Machine-learning estimates for materials that may not exist (not calculations)

Pd3CoS4 (P-43m, #215) by ML-r²SCAN => 11 component of the elastic stiffness tensor in Voigt notation 117 GPa
Ce3W4S3O11F19 (Amm2, #38) by ML-r2SCAN+U => 11 component of the elastic stiffness tensor in Voigt notation 66 GPa